{"compound": "AlSb(001) contacted by VPt", "method": "ML-DFT (r2SCAN)", "interface energy [J/m²]": 0.3}
{"compound": "diamond(110) contacted by Be4B", "method": "ML-DFT (r2SCAN)", "interface energy [J/m²]": 3.6}
{"compound": "BAs(110) contacted by Ti3Pd5", "method": "ML-DFT (r2SCAN)", "interface energy [J/m²]": 0.7}
{"compound": "6H-SiC(0001) contacted by BePd", "method": "ML-DFT (r2SCAN)", "interface energy [J/m²]": 1.6}
{"compound": "Ge(111) contacted by ZrAl3", "method": "ML-DFT (r2SCAN)", "interface energy [J/m²]": 0.9}
{"compound": "InGaP2(001) contacted by TaV2", "method": "ML-DFT (r2SCAN)", "interface energy [J/m²]": -0.4}
{"compound": "InP(110) contacted by Pd", "method": "ML-DFT (r2SCAN)", "interface energy [J/m²]": -2.1}
{"compound": "CdSe(0001) contacted by ZrNi", "method": "ML-DFT (r2SCAN)", "interface energy [J/m²]": -0.4}
{"compound": "Zr on GaP(110)", "method": "ML-DFT (r2SCAN)", "interface energy [J/m²]": -2.0}
{"compound": "GaSb(100) contacted by TiCr2", "method": "ML-DFT (r2SCAN)", "interface energy [J/m²]": 0.6}
{"compound": "SrVO3 on InGaAs2(110)", "method": "ML-DFT (r2SCAN)", "interface energy [J/m²]": 0.0}
{"compound": "GaAs(110) contacted by Pd2Ge", "method": "ML-DFT (r2SCAN)", "interface energy [J/m²]": 0.9}
{"compound": "H-terminated diamond(111) contacted by W", "method": "ML-DFT (r2SCAN)", "interface energy [J/m²]": 2.7}
{"compound": "6H-SiC(0001) contacted by Ti5Sn3", "method": "ML-DFT (r2SCAN)", "interface energy [J/m²]": 1.5}
{"compound": "TaRu on AlP(110)", "method": "ML-DFT (r2SCAN)", "interface energy [J/m²]": 0.7}
{"compound": "AlGaAs2(110) contacted by ZrRu", "method": "ML-DFT (r2SCAN)", "interface energy [J/m²]": 0.7}
{"compound": "diamond(100) contacted by AuGa2", "method": "ML-DFT (r2SCAN)", "interface energy [J/m²]": 4.0}
{"compound": "AlGaSb2(110) contacted by TiC", "method": "ML-DFT (r2SCAN)", "interface energy [J/m²]": 1.0}
{"compound": "In2AsP(110) contacted by Ta5Sb4", "method": "ML-DFT (r2SCAN)", "interface energy [J/m²]": 0.8}
{"compound": "3C-SiC(110) contacted by WB2", "method": "ML-DFT (r2SCAN)", "interface energy [J/m²]": 2.7}
{"compound": "CdS(000-1) contacted by LaIr5", "method": "ML-DFT (r2SCAN)", "interface energy [J/m²]": -1.0}
{"compound": "GaN(10-10) contacted by Hf3Si2", "method": "ML-DFT (r2SCAN)", "interface energy [J/m²]": 0.6}
{"compound": "InGaAs2(001) contacted by ScGa", "method": "ML-DFT (r2SCAN)", "interface energy [J/m²]": -0.5}
{"compound": "InAlP2(110) contacted by EuSi2", "method": "ML-DFT (r2SCAN)", "interface energy [J/m²]": -0.1}
{"compound": "InGaAs2(001) contacted by Ni3Ge", "method": "ML-DFT (r2SCAN)", "interface energy [J/m²]": 1.0}
{"compound": "AlAs(110) contacted by Lu3Si5", "method": "ML-DFT (r2SCAN)", "interface energy [J/m²]": 0.2}
{"compound": "α-Ga2O3(0001) contacted by Hf5Sn3", "method": "ML-DFT (r2SCAN)", "interface energy [J/m²]": -3.8}
{"compound": "AlGaAs2(110) contacted by MoB", "method": "ML-DFT (r2SCAN)", "interface energy [J/m²]": 1.8}
{"compound": "GaN(000-1) contacted by Ti2AlN", "method": "ML-DFT (r2SCAN)", "interface energy [J/m²]": -1.9}
{"compound": "H-terminated diamond(110) contacted by PdSn", "method": "ML-DFT (r2SCAN)", "interface energy [J/m²]": 0.1}
{"compound": "AlGaN2(0001) contacted by TiSb2", "method": "ML-DFT (r2SCAN)", "interface energy [J/m²]": 0.7}
{"compound": "AgZn on 6H-SiC(000-1)", "method": "ML-DFT (r2SCAN)", "interface energy [J/m²]": 1.8}